The numbers that follow are not calculations or measurements: all are machine-learned estimates of what the specified method would give. Some random noise has been added.

For Au(001) in contact with TiSi(110) across an interface containing chlorine at 13.5 atoms per nm² (remark: not checked against measurements), the relaxed separation energy per unit area expected from surrogate DFT (r2SCAN) is 0.5 J m-2.
The entry for Ag(111) on Pd2Si(10-11) with 7.0 atoms of manganese per square nanometre between them (remark: not checked against measurements) records the surrogate DFT (r2SCAN) work of separation (relaxed, with the impurity staying on whichever surface gives the lower energy) as about 2.0 J m-2.
With surrogate r²SCAN+rVV10, the work of separation (relaxed separated slabs minus the joined interface, per unit area, with the impurity on its preferred side) for an overlayer of Cd(0001) on tetragonal zirconia-structured HfO2(001) with oxygen at 0.58 monolayer coverage at the buried interface (remark: this method failed a lab check: a work of adhesion's change between two substrates) is 0.6 J m-2.
Surrogate r²SCAN+rVV10 predicts the relaxed separation work (lower of the values for leaving the impurity on the film or on the substrate) for CoAl(110) bonded to Co-terminated CoSi(111) with 6.0e14 fluorine atoms per square centimetre in between (remark: this method has passed no lab check, and failed one on pairs that react) to be about 1.3 J m-2.
The surrogate DFT (r2SCAN) data give the work of separation (relaxed separated slabs minus the joined interface, per unit area, with the impurity on its preferred side) for Sn(100)/AlF3(01-12) with 6.2e14 sulfur atoms per square centimetre between film and substrate (remark: not checked against measurements) as about 0.5 J m-2.
System: Rh(001) on tetragonal zirconia-structured HfO2(001) with oxygen impurities at 1.1e15 cm⁻² trapped beneath the film (remark: not checked against measurements); functional: surrogate DFT (r2SCAN); work of separation (relaxed separated slabs minus the joined interface, per unit area, with the impurity on its preferred side): about 0.4 J m-2.
For Ta(110) bonded to BaO(110) with 2.9 atoms of chlorine per square nanometre in between (remark: this method failed a lab check: a work of adhesion's change between two substrates), the work of separation after relaxation at the surrogate r²SCAN+rVV10 level of theory is 1.6 J m-2.
In the case of the Ta(110)/LiYF4(101) boundary decorated with 0.17 ML of oxygen (remark: not checked against measurements), the relaxed separation work from surrogate DFT (r2SCAN) is 0.4 J m-2.
Turning to an overlayer of Pd(111) on MgAl2O4(001) with fluorine at a dose of 1.2e15 cm^-2 at the buried interface (remark: not checked against measurements), the surrogate DFT (r2SCAN) separation energy per unit area (after relaxation, impurity kept on the side that minimizes the energy) amounts to 0.75 J m-2.
Turning to an overlayer of Sc(0001) on B-terminated ZrB2(0001) with 11.5 atoms of nitrogen per square nanometre at the buried interface (remark: not checked against measurements), the surrogate DFT (r2SCAN) film-substrate work of separation (including relaxation, with the impurity remaining on the surface where it is more stable) amounts to about 2.3 J m-2.
According to surrogate DFT (r2SCAN), the relaxed work of adhesion for the Ag(001)/TiN(110) junction incorporating an amount of magnesium equivalent to 1/3 ML (remark: not checked against measurements) equals 1.6 J m-2.
Within the surrogate DFT (r2SCAN) approximation, the interfacial work of separation for the Cu(111)/Ta-terminated tungsten carbide-structured TaN(0001) stack with an amount of fluorine equivalent to 1/3 ML between the layers (remark: not checked against measurements) takes the value 1.5 J m-2.
For Sn(100) bonded to Ti-terminated Ti5Si3(0001) with sulfur at 0.81 monolayer coverage in between (remark: not checked against measurements), the relaxed adhesion energy (work per area to split the interface, minimized over which surface keeps the impurity) at the surrogate DFT (r2SCAN) level of theory is 0.0 J m-2.
